crystal	method	remark	work of separation W_sep [J/m²]
Fm-3m CoSi2(110) on Fd-3m LuRh2(111), fit 2	ML-r2SCAN+rVV10	this method failed a lab check	4.08
tetragonal Hf₂Ge(112) on a tetragonal ZnGa₂Te₄(100) substrate	ML-r2SCAN+rVV10	this method failed a lab check	1.73
Pm-3m TbHg(100) on Pnma Sb2S3(100)	ML-r2SCAN+rVV10	this method failed a lab check	3.57
rock-salt LiF(100) on a cubic PbSe(111) substrate	ML-r2SCAN+rVV10	this method failed a lab check	0.18
hexagonal PbI₂(0001) [4H polytype] on a cubic ZrOS(110) substrate	ML-r2SCAN+rVV10	this method failed a lab check	0.28
P-3m1 CaMg2Sb2(0001) on P63/mmc Ti3AlC2(0001)	ML-r2SCAN+rVV10	this method failed a lab check	2.17
hexagonal Dy(10-10) on a cubic NaCl(110) substrate, coincidence cell 3	ML-r2SCAN+rVV10	this method failed a lab check	0.69
tetragonal InGaP₂(112) [zincblende (110)] on an orthorhombic ZrTe₅(010) substrate	ML-r2SCAN+rVV10	this method failed a lab check	0.26
cubic Nb₃Al₂C(110) on an AlB2-type YSi₂(11-20) substrate	ML-r2SCAN+rVV10	this method failed a lab check	2.72
Fm-3m PbF2(111) on P212121 Ag2SiO3(001)	ML-r2SCAN+rVV10	this method failed a lab check	0.94
hexagonal C(0001) on a post-perovskite CaPtO₃(110) substrate	ML-r2SCAN+rVV10	this method failed a lab check	0.45
Im-3m Fe(111) on Fm-3m Mg2Sn(111)	ML-r2SCAN+rVV10	this method failed a lab check	2.23
SiO₂(001) [P4₁2₁2] on a tetragonal AgIn₅Se₈(001) substrate	ML-r2SCAN+rVV10	this method failed a lab check	0.88
TiO₂(100) [P4₂/mnm] on an orthorhombic Nb₂C(100) substrate	ML-r2SCAN+rVV10	this method failed a lab check	2.29
orthorhombic BaAg₂(011) on a trigonal AlPO₄(0001) substrate	ML-r2SCAN+rVV10	this method failed a lab check	2.12
tetragonal HfO₂(001) on an orthorhombic KO(110) substrate	ML-r2SCAN+rVV10	this method failed a lab check	0.97